Within ML-r²SCAN, the Hf₂TaN₄(100) surface (No. 227) is found to have a surface formation energy of 1.52 J/m².